Machine-learning estimates for materials that may not exist (not calculations).

- Sc4N3 [R-3m], neutral nitrogen vacancy, nitrogen chemical potential at its upper limit: ML-r²SCAN energy of formation 4.8 eV
- MoCr on amorphous ZrO2 with 4.5 O/nm² between them: ML-r²SCAN (remark: a learned potential made the glass; this method failed a lab check) eWF 4.2 eV
- (120)-oriented CaLaRuSn surface [Pnma]: ML-r²SCAN surface energy 0.8 J/m²
- (001)-oriented SrMn2P2 surface [C2], from the bulk band edges: ML-r²SCAN ionisation energy 2.7 eV
- Na5AgP2 [P63/mmc], T/K = 300: ML-r²SCAN κ_lat without phonon-isotope scattering 1.4 W m⁻¹ K⁻¹
- (110)-oriented Y6Ti4NbAg3Te7 surface [I4/m]: ML-RPBE E_ads(O) from RPBE -2.2 eV
- SrTeIrO6 [P312], neutral oxygen vacancy, oxygen chemical potential at its upper limit: ML-r²SCAN+U energy of formation 2.9 eV
- Mo2SiO4 [Fddd]: ML-r²SCAN+U (remark: without LO-TO splitting) highest phonon wavenumber at q = 0 (without LO–TO splitting) 924 cm^-1
- VCoSi/GaP(100) metal-semiconductor junction: ML-r²SCAN with HSE06 band edges (remark: this method failed a lab check) E_c − E_F at the interface 1.2 eV
- SrH2(100)/Pb2ZrTiO6(110) [perovskite (100)] heterojunction: ML-r²SCAN+rVV10 with HSE06 band edges valence band step from Pb2ZrTiO6 to SrH2 0.6 eV
- (100)-oriented Mn4GaGe surface [P4/nmm]: an ML model of the study of adsorption in HSE06 (starting from r²SCAN's structures) adsorption energy E_ads of F at the HSE06 level -1.2 eV
- Sc5Si3/6H-SiC(000-1) metal-semiconductor junction: ML-r²SCAN with HSE06 band edges (remark: this method failed a lab check) E_c − E_F at the interface 0.9 eV
- TiMnRuIr [F-43m]: ML-r²SCAN predicted electronic band gap 0.0 eV
- GaAsP (12.5% P)–InAsP (56.25% P) heterointerface on GaAs(001): ML-HSE06 + SOC (remark: this method failed a lab check) valence band step from InAs0.4375P0.5625 to GaAs0.875P0.125 -0.1 eV
- C12H15ClN2O2S [P-1]: ML-r²SCAN+rVV10 electron effective mass 7 m0
- CsBeBr3 [R3m]: ML-r²SCAN+rVV10 electron effective mass 0.4 m0